These calculated values have been blurred a little, so none is exact.

We consider the S impurity occupying Ge site 7 in the amorphous Ti0.50Ge0.50 contact film on Ge (sample 2, neighbouring atoms: 4 Ti and 1 Ge), for which the approximate r2SCAN (VASP, relaxed, k points: 4) bulk-to-site segregation energy is about -3.14 eV.
Property: bulk-to-site segregation energy; system: a substitutional aluminum dopant at the amorphous-Ti0.50Si0.50-on-Si contact (wide sample 9, atomic layer 1, Si site 5, neighbouring atoms: 2 Ti and 3 Si); approximate HSE06 + SOC value: about -1.62 eV.
For a system consisting of the C_Si point defect with 4 Ti, 1 Ge and 1 Si neighbours in amorphous Ti0.50(Si,Ge)0.50 at its contact with the Si0.5Ge0.5 substrate (site 6 of sample 12), the approximate r2SCAN (VASP, relaxed, cutoff ev: 400) bulk-to-site segregation energy is about -0.80 eV.
Going by approximate r2SCAN (VASP, relaxed), the bulk-to-site segregation energy for a substitutional arsenic impurity at the a-Ti0.50(Si,Ge)0.50-on-Si0.5Ge0.5 contact (sample 2, atomic plane 5, Si site 1, first shell of 2 Ge and 2 Si) should be -0.23 eV.
Method: approximate HSE06 + SOC; property: bulk-to-site segregation energy; structure: the Ga impurity occupying Si site 5 in the amorphous Ti0.50Si0.50 contact film on Si (sample 1, neighbouring atoms: 5 Ti and 3 Si); value: about -1.20 eV.
Checked the approximate r2SCAN (VASP, relaxed) bulk-to-site segregation energy for the Sb-on-Si defect in atomic layer 4 (site 3, next to 4 Si atoms) of the Si/amorphous Ti0.50Si0.50 junction, sample 7 and got -0.40 eV.
With exchange and correlation described by approximate r2SCAN (VASP, relaxed), the bulk-to-site segregation energy for substitutional Ga on Ge site 3 of plane 5, with 1 Ge and 3 Si nearest neighbors, in sample 4 of an amorphous Ti0.50(Si,Ge)0.50 contact to Si0.5Ge0.5 is -0.34 eV.
If approximate r2SCAN (VASP, relaxed, k points: 4, spin orbit: False) is used for the antimony dopant replacing silicon at site 1 of plane 1, next to 3 Ti, 2 Ge and 1 Si atoms, at the interface between Si0.5Ge0.5 and amorphous Ti0.62(Si,Ge)0.38 (sample 3), the resulting bulk-to-site segregation energy is -1.4 eV.
For the Al impurity occupying Si site 1 in the amorphous Ti0.50Si0.50 contact film on Si (sample 6, neighbouring atoms: 2 Ti and 4 Si), the approximate r2SCAN (VASP, relaxed) bulk-to-site segregation energy is -1.02 eV.
For C in a void of the film (site 1, with 1 Ti and 1 Si as neighbours) at a contact of amorphous Ti0.50Si0.50 on Si, wide sample 8, approximate r2SCAN (VASP, relaxed) gives the bulk-to-site segregation energy as -0.65 eV.
The bulk-to-site segregation energy obtained with approximate HSE06 + SOC for the B impurity occupying Si site 11 in the amorphous Ti0.50Si0.50 contact film on Si (sample 7, neighbouring atoms: 7 Ti and 2 Si) is -0.42 eV.
Evaluating the bulk-to-site segregation energy for S for Si in the film (site 23, with 7 Ti, 1 Ge and 1 Si as neighbours) at a contact of amorphous Ti0.50(Si,Ge)0.50 on Si0.5Ge0.5, wide sample 3 with approximate r2SCAN (VASP, relaxed) gives about -2.82 eV.
System: Sb for Si in plane 3 (site 2, with 2 Ge and 2 Si as neighbours) at a contact of amorphous Ti0.50(Si,Ge)0.50 on Si0.5Ge0.5, sample 12; functional: approximate HSE06 + SOC; bulk-to-site segregation energy: -0.99 eV.
Using approximate HSE06 + SOC, we find that the bulk-to-site segregation energy for substitutional As on Ge site 3 of plane 4, with 2 Ge and 2 Si nearest neighbors, in sample 22 of an amorphous Ti0.50(Si,Ge)0.50 contact to Si0.5Ge0.5 is -0.5 eV.
Method: approximate r2SCAN (Ansatz, on VASP's structure); property: bulk-to-site segregation energy; structure: the B impurity occupying Si site 3 in the amorphous Ti0.33Si0.67 contact film on Si (sample 3, neighbouring atoms: 2 Ti and 4 Si); value: -0.36 eV.
The bulk-to-site segregation energy for the Sb-on-Si defect in atomic layer 3 (site 1, next to 4 Si atoms) of the Si/amorphous Co0.50Si0.50 junction, sample 2, according to approximate HSE06 (VASP, unrelaxed), is about -0.97 eV.
With the approximate r2SCAN (VASP, relaxed, force limit: 0.01) functional, the bulk-to-site segregation energy for the Sn-on-Si defect in atomic layer 3 (site 3, next to 4 Si atoms) of the Si/amorphous Co0.50Si0.50 junction, sample 2 works out to 0.1 eV.
[approximate r2SCAN (VASP, relaxed)] The bulk-to-site segregation energy for Sb for Ge in plane 4 (site 3, with 1 Ge and 3 Si as neighbours) at a contact of amorphous Ti0.50(Si,Ge)0.50 on Si0.5Ge0.5, sample 6 is about -0.7 eV.
